Estimates only: a machine-learned model predicted what each named method would give, and no value below is a calculation or measurement. Some random noise has been added.

Next is a single P atom replacing Ge at the plane of contact between YC2 (relaxed from COD 1532420) and Ge(111) (remark: an idealized interface), where surrogate r2SCAN puts the best-site segregation energy at -1.6 eV.
For the minimum segregation energy (interface minus semiconductor interior, at the most favourable site) for Zn on the Ge sublattice sitting between the Yb film and the Ge(110) surface (remark: an idealized interface), the surrogate r2SCAN value is -1.4 eV.
For the Pt2Sn3/Si(110) heterointerface hosting S at an interstitial site (remark: an idealized interface), surrogate r2SCAN gives the bulk-to-interface transfer energy (dopant energy at the best interface site minus that in the semiconductor) as -3.1 eV.
The short answer is that the surrogate r2SCAN bulk-to-interface transfer energy (dopant energy at the best interface site minus that in the semiconductor) for one Ta atom in an interstitial position sitting between the CrGe film and the Si(111) surface (remark: an idealized interface) is -1.9 eV.
Modelling the amorphous Sc0.8Y0.2O1.5/Si(001) heterointerface hosting an interstitial Al atom (remark: an idealized interface; a learned potential made the glass) with surrogate r2SCAN, one finds that the interfacial dopant segregation energy is -2.7 eV.
Surrogate r2SCAN | Mn5Ge3 on SiGe(110) with Al on the Si sublattice at the interface (remark: an idealized interface) | energy of segregation (dopant at the optimal interface site minus dopant in the semiconductor) | -0.8 eV
If you need the bulk-to-interface segregation energy for an interface between ZrNi3 and Si(001) containing Mg on a host lattice site (remark: an idealized interface), surrogate r2SCAN gives -2.8 eV.
The value we adopt for the surrogate r2SCAN segregation energy (best interface site versus semiconductor bulk, negative values favour pile-up) of an interstitial Zn atom at the boundary between Ge(111) and a film of RhO2 (remark: an idealized interface) is about -3.01 eV.
The table lists the surrogate r2SCAN solute segregation energy (energy with the dopant at its preferred interface site less that with it in the semiconductor) for N occupying one Si site at the Si(001) face beneath a layer of ScNiGa2 (remark: an idealized interface) as -2.4 eV.
In surrogate r2SCAN, the segregation energy (best interface site versus semiconductor bulk, negative values favour pile-up) associated with an interface between Cr3Ge and SiGe(001) containing the F_i defect (remark: an idealized interface) is -1.9 eV.
When ScNi5 (relaxed from COD 1523295) on SiGe(110) with interstitial Ag at the interface (remark: an idealized interface) is treated with surrogate r2SCAN, the dopant segregation energy (positive if the dopant prefers the semiconductor interior to every interface site) is -2.5 eV.
